| formula | space group | method | reflectance at a wavelength of 550 nm [%] |
|---|---|---|---|
| Cu3CaSb2 | Cmcm, orthorhombic | ML-r2SCAN | 49.8 |
| NiNb2Si | P4/mmm, tetragonal | ML-r2SCAN | 53.1 |
| Ga6Fe4Sc | I-42m, tetragonal | ML-r2SCAN | 52.2 |
| RuMn3N | Pm-3m, cubic | ML-r2SCAN | 55.2 |
| Ag3NaBr6 | Cmmm, orthorhombic | ML-r2SCAN+rVV10 | 11.5 |
| Ca4SbP2 | Pnma, orthorhombic | ML-r2SCAN+rVV10 | 26.2 |
| RuPt4Ba2As3 | P3, trigonal | ML-r2SCAN | 46.3 |
| Ga2Ni9Te | P4/mmm, tetragonal | ML-r2SCAN | 65.3 |
| Zn2NbIn | P4/mmm | ML-r2SCAN | 46.4 |
| U6InSbAu2 | Cmmm, orthorhombic | ML-r2SCAN | 57.2 |
| Ba2Mg15In2 | R-3m | ML-r2SCAN | 77.7 |
| Nb4ZnC2 | Cmcm | ML-r2SCAN | 50.9 |
| CaGa2Ge2PdAu3 | I-4m2, tetragonal | ML-r2SCAN | 60.0 |
| RhPd2Pt2 | R-3m | ML-r2SCAN | 74.3 |
| Bi3RhCa3 | Immm, orthorhombic | ML-r2SCAN+rVV10 | 41.3 |
| Al2ZnCa | R-3m, rhombohedral | ML-r2SCAN | 62.5 |